A machine-learned model estimated all of the following values to approximate the stated functional; they are not calculations or measurements. Some random noise has been added.

Property: binding energy (energy released when two neutral defects form a neutral pair); system: an interstitial Cu atom next to Cr at a site normally held by Si in SiO2; ML-HSE06 value: 5.06 eV.
The value we adopt for the ML-HSE06 pair binding strength (energy by which the neutral pair lies below its separate neutral constituents) of the nearest-neighbour pair of an interstitial Pd atom and the Ru-on-Sc substitution in bixbyite Sc2O3 is 1.4 eV.
The binding energy (cost of moving the two defects far apart, all species neutral) for a single Zn interstitial directly beside one C atom in an interstitial position in GeO2 (P3121), according to ML-HSE06, is 2.6 eV.
Q: What is the ML-HSE06 pairwise binding energy for the first-neighbour pair formed by H at an interstitial site and substitutional W on the Ga site in InGaAs2 (remark: all defects neutral)? A: about 1.2 eV.
Checked the ML-HSE06 binding energy for a defect pair in monolayer WS2 with the C_W substitutional defect next to the Al adatom (remark: all defects neutral) and got 4.97 eV.
Based on ML-HSE06, the binding energy (cost of moving the two defects far apart, all species neutral) for substitutional Co on the Al site paired with a single Br atom replacing O at nearest-neighbour distance in α-Al2O3 is estimated at 2.0 eV.
This section concerns F on the Se sublattice in the first coordination shell of Ru at a site normally held by Zn in ZnSe, whose neutral binding energy (referenced to the two isolated neutral defects, positive if pairing is favoured) in ML-HSE06 is 0.78 eV.
The entry for a pair of adjacent defects in C (Fd-3m) comprising a single Zn interstitial and Hf at a site normally held by C records the ML-HSE06 neutral binding energy (referenced to the two isolated neutral defects, positive if pairing is favoured) as 2.89 eV.
With exchange and correlation described by ML-HSE06, the binding energy (drop in energy from two distant neutral defects to one neutral pair) for the 1NN complex of the Pt-on-Zn substitution with substitutional Al on the Zn site in ZnS is 1.1 eV.
The table lists the ML-HSE06 neutral-state binding energy for the first-neighbour pair formed by the Si_O substitutional defect and Mg substituting for Ge in quartz-type GeO2 as about 8.00 eV.
In this work, the pairwise binding energy for the product of Zn at an interstitial site falling into the V_O defect in rhombohedral LaAlO3 (remark: all defects neutral) at the ML-HSE06 level is about 3.7 eV.
System: one O atom in an interstitial position in the first coordination shell of a single Ca atom replacing Mo in bulk 2H-MoS2; functional: ML-HSE06; defect binding energy (pair and separate parts all uncharged, positive means bound): 0.9 eV.
Property: binding energy; system: Hf0.5Zr0.5O2 in hafnia's polar orthorhombic form, with Hf and Zr in alternate (001) planes with an empty O lattice site sitting right next to Sb substituting for O (remark: all defects neutral); ML-HSE06 value: about 3.70 eV.
The pairwise binding energy that ML-HSE06 assigns to the 1NN complex of the Hf interstitial with substitutional Bi on the O site in LaAlO3 (remark: all defects neutral) is 4.98 eV.
